ML-r²SCAN, from the Fermi surface predicts that CaLi₈Zn₄ [I4/mmm] has a mean plasma frequency of 5.67 eV.

ML-r2SCAN gives the (001) surface of VFe2Co [P4/mmm] a surface energy of 2.65 J/m².

ML-r2SCAN predicts that Ag3TaS4 [P-43m] has a mean linear thermal expansion at 300 K of 13.3 ppm/K.

ML-r²SCAN+rVV10 predicts that amorphous B47Si40Mg13 oxynitride with 58% N (remark: a learned potential made the glass) has a formation energy of -1.68 eV/atom.

ML-r²SCAN with HSE06 band edges gives an Al-for-C substitution in C₃Si [P6₃mc] (defect formation energy minimized over growth conditions) (remark: further charges may be stable) a formation energy with Fermi level in mid gap of 4.06 eV.

ML-r²SCAN+U predicts that BiFeSe₃ [Pm] (remark: without LO-TO splitting) has a highest zone-center phonon frequency of 262 cm⁻¹.

ML-r²SCAN+rVV10 predicts that amorphous Si67Hf33 oxide (remark: a learned potential made the glass) has a formation energy of -3.17 eV/atom.

ML-HSE06+SOC predicts that ZnSe₀.₁₂₅S₀.₈₇₅/GaP₀.₈₇₅As₀.₁₂₅, strained to AlAs (001) (remark: this method failed a lab check) has a hole barrier from the first layer into the second of -0.97 eV.